Estimates from a network trained on simulations for known or invented materials

crystal & symmetry & case & functional & remark & result \\
\hline
double perovskite Sm$_{2}$MgIrO$_{6}$ & - & - & ML-r²SCAN & without LO-TO splitting & highest optical phonon frequency at Γ 678 cm-1 \\
Sr$_{3}$P$_{6}$O$_{6}$N$_{8}$ & P-3 & Te-on-N substitution & ML-r2SCAN with HSE06 band edges & further charges may be stable & trap level E$_{t}$ − E$_{v}$ (0/−) 3.6 eV \\
amorphous NbZnSe (atomic ratio Nb:Zn:Se = 34:29:37) & - & - & ML-r²SCAN & a learned potential made the glass & static k value 18 \\
CsRbHfAs2S6 & P-3 & As on Rb's site, in the growth that favours it most & ML-r2SCAN with HSE06 band edges & further charges may be stable & formation energy (E$_{F}$ = E$_{g}$/2) 1.1 eV \\
calcium palladium phosphide (CaPd$_{5}$P) & P4/mmm & - & ML-r²SCAN & - & G 50 GPa \\
Mg$_{2}$ScZn$_{3}$Ni$_{6}$Pt$_{5}$ & Fm-3m & - & ML-r²SCAN & - & estimated electronic band gap 0.0 eV \\
Fd-3m Ge (110) with a P6$_{3}$/mmc Na$_{3}$P (0001) overlayer & - & - & ML-r2SCAN+rVV10 with HSE06 band edges & - & valence-band offset (Na$_{3}$P minus Ge) -0.9 eV \\
La3ZnAlS7 & P63, no. 173 & Mg substituting for Al & ML-r2SCAN with HSE06 band edges & further charges may be stable & trap level E$_{t}$ − E$_{v}$ (+/0) 0.3 eV \\
Ta3ZnB8 & R3, no. 146 & - & ML-r2SCAN, quasi-harmonic to first order & - & r2SCAN-calculated average linear thermal expansivity at T = 300 K 6 10⁻⁶/K \\
intermetallic ScPdGa$_{3}$ & Pm-3m & - & ML-r²SCAN & - & unscreened plasma frequency 3.8 eV \\
Rh (110)–monolayer WSi$_{2}$N$_{4}$ interface & - & - & ML-r2SCAN+rVV10 with HSE06 band edges & this method failed a lab check & Schottky barrier height for electrons 0.7 eV \\
cesium barium osmium oxide (Cs$_{2}$BaOs$_{2}$O$_{6}$) & I4/mmm & - & ML-r²SCAN & - & E$_{f}$ -1.7 eV/atom \\
sodium lithium vanadium oxide (NaLiV$_{4}$O$_{11}$) & C2/m & - & an ML model of an optimally tuned hybrid with spin-orbit coupling & - & estimated electronic band gap 4.0 eV \\
calcium gold indium germanide (Ca$_{2}$Au$_{3}$In$_{4}$Ge$_{2}$) & Cmmm & - & ML-r²SCAN & - & unscreened plasma frequency 4.9 eV \\
Fm-3m SrTe (100) on top of Pa-3 PtAs$_{2}$ (110) & - & - & ML-r2SCAN+rVV10 & this method failed a lab check & work of interfacial separation 0.6 J m-2 \\
amorphous SiO2/HfO2 with an oxide layer of 75% In and 25% U & - & - & ML-r²SCAN & a learned potential made the glass; this method failed a lab check; the HfO2 is largely crystalline & threshold voltage shift ΔV$_{th}$ -0.11 V \\